Estimates only: a machine-learned model predicted what each named method would give, and no value below is a calculation or measurement. Some random noise has been added.

Modelling an interstitial H atom adjacent to a substitutional Sr atom (H_i–Sr_Si) in elemental silicon with estimated HSE06 hybrid DFT, one finds that the association energy (energy released on pairing) for neutral pair from neutral constituents is about 2.3 eV.
The estimated r2SCAN meta-GGA data give the interfacial segregation energy (energy at the preferred interface site, taking the semiconductor interior as zero) for interstitial S at the SiGe(110) face beneath a layer of HfSi (FeB type) (remark: an idealized interface) as -3.2 eV.
For a boron–boron defect pair (B_Ge–B_Si) in zinc-blende Si0.5Ge0.5 (F-43m, chemically ordered alloy), the E_bind (> 0 is attractive) for neutral defects expected from estimated HSE06 hybrid DFT is about -0.5 eV.
Result for the Ru(0001)/litharge-structured PbO(001) boundary decorated with S impurities at 1.4e15 cm⁻² (remark: not checked against measurements), estimated r2SCAN meta-GGA level, work of adhesion (energy per area to part the interface into relaxed surfaces, leaving the impurity where the energy is lower): 0.07 J/m2.
Note on the Ag(111)/Al-terminated 211 MAX-structured Ti2AlC(0001) interface with Cl at 6.2 atoms per nm² (remark: not checked against measurements): relaxed work of separation (cost per unit area of detaching the film, with the impurity on the more favourable face) with estimated r2SCAN meta-GGA is 0.2 J/m2.
For the complex formed by a copper atom occupying a germanium lattice site and a bromine atom occupying a silicon lattice site (CuGe–BrSi) in zinc-blende SiGe (compositionally ordered alloy), we find the estimated HSE06 hybrid DFT binding energy (positive if they attract) (between neutral defects) to be 2.45 eV.
